Surrogate-model predictions

According to estimated r²SCAN+rVV10, GdScO3(001) with a TiAl(001) overlayer (remark: this method failed a lab check: work of separation) has an ideal work of separation of 2.7 J m-2. At the estimated r²SCAN+rVV10 level, β-W(111) with a fcc Co(111) overlayer shows an ideal work of separation of 4.96 J m-2. At the estimated r²SCAN+rVV10 level, MgSb2O6(001) with a BaMg2Bi2(10-11) overlayer shows an ideal work of separation of 2.01 J m-2. At the estimated r²SCAN+rVV10 level, BaZnOS(110) with an YSF(0001) overlayer shows an ideal work of separation of 1.1 J m-2. At the estimated r²SCAN+rVV10 level, Fm-3m Rh(100) on P-62m TaN(10-11) shows an ideal work of separation of 4.39 J m-2. According to estimated r²SCAN+rVV10, KLaTe2(10-14) with a hexagonal Co(10-11) overlayer (remark: this method failed a lab check: work of separation) has an ideal work of separation of 1.4 J m-2. According to estimated r²SCAN+rVV10, BaMg2Bi2(10-11) with a NdPO4(001) overlayer has an ideal work of separation of 0.75 J m-2. At the estimated r²SCAN+rVV10 level, Hf3Si2(100) with a MoB(001) overlayer shows an ideal work of separation of 4.03 J m-2. According to estimated r²SCAN+rVV10, NiSb2(010) with an Ir2Si(100) overlayer has an ideal work of separation of 2.97 J m-2. At the estimated r²SCAN+rVV10 level, MgAl2Se4(0001) with a ScAlN2(110) [wurtzite (10-10)] overlayer shows an ideal work of separation of 0.41 J m-2. At the estimated r²SCAN+rVV10 level, Sc3InN(110) with a Mo(110) overlayer shows an ideal work of separation of 2.66 J m-2. At the estimated r²SCAN+rVV10 level, LaS(100) with a PdCoO2(01-12) overlayer shows an ideal work of separation of 2.57 J m-2. At the estimated r²SCAN+rVV10 level, LaMg3(111) with a TaO2(110) overlayer shows an ideal work of separation of 2.08 J m-2. At the estimated r²SCAN+rVV10 level, IrO2(100) with a HfB2(0001) overlayer shows an ideal work of separation of 5.91 J m-2. According to estimated r²SCAN+rVV10, a Pb(111) coating on rutile-type TiO2(101) (remark: this method failed a lab check: a work of adhesion's change between two substrates) has an ideal work of separation of 0.47 J m-2. According to estimated r²SCAN+rVV10, YPt3(111) with a V2AlC(0001) overlayer has an ideal work of separation of 4.99 J m-2. According to estimated r²SCAN+rVV10, a V(110) coating on Al-ended Nb2AlC(0001) (remark: this method has passed no lab check, and failed one on pairs that react) has an ideal work of separation of 4.16 J m-2. At the estimated r²SCAN+rVV10 level, MgSe(100) with a Pd4Se(001) overlayer (remark: this method failed a lab check: work of separation) shows an ideal work of separation of 1.58 J m-2. According to estimated r²SCAN+rVV10, perovskite CaSnO3(100) with a trigonal Si3N4(10-10) overlayer has an ideal work of separation of 4.09 J m-2. At the estimated r²SCAN+rVV10 level, Sr2NBr(10-14) with an orthorhombic BaTiO3(010) overlayer shows an ideal work of separation of 0.74 J m-2. According to estimated r²SCAN+rVV10, I4/mcm Pt3Ge(101) on Fm-3m Pt(100) has an ideal work of separation of 3.72 J m-2. According to estimated r²SCAN+rVV10, Pca21 CoAsS(010) on F-43m ZnS(110) has an ideal work of separation of 0.3 J m-2. According to estimated r²SCAN+rVV10, R-3m Y2C(0001) on P63/mmc Zn(0001) has an ideal work of separation of 2.21 J m-2. According to estimated r²SCAN+rVV10, CuInS2(101) with a cubic CdSe(110) overlayer has an ideal work of separation of 0.74 J m-2. At the estimated r²SCAN+rVV10 level, a Ni(111) coating on ZrSi(210) (remark: this method has passed no lab check, and failed one on pairs that react) shows an ideal work of separation of 3.85 J m-2. According to estimated r²SCAN+rVV10, Fm-3m Pd(111) on P6/mmm Li3N(11-20) (remark: this method failed a lab check: work of separation) has an ideal work of separation of 2.51 J m-2. At the estimated r²SCAN+rVV10 level, ZrSe3(001) with an Ir2Si(010) overlayer (remark: this method failed a lab check: work of separation) shows an ideal work of separation of 1.24 J m-2. According to estimated r²SCAN+rVV10, CaO2H2(0001) with a TiN(100) overlayer (remark: this method failed a lab check: work of separation) has an ideal work of separation of 0.71 J m-2. According to estimated r²SCAN+rVV10, GaP(100) with an YZn(100) overlayer (remark: this method failed a lab check: work of separation) has an ideal work of separation of 3.41 J m-2. According to estimated r²SCAN+rVV10, YPt3(100) with a PtSn(10-10) overlayer has an ideal work of separation of 2.85 J m-2. At the estimated r²SCAN+rVV10 level, an Os(0001) coating on V-ended V3Si(111) (remark: this method has passed no lab check, and failed one on pairs that react) shows an ideal work of separation of 5.28 J m-2. At the estimated r²SCAN+rVV10 level, As2S3(010) with an In(101) overlayer (remark: this method failed a lab check: work of separation) shows an ideal work of separation of 0.36 J m-2.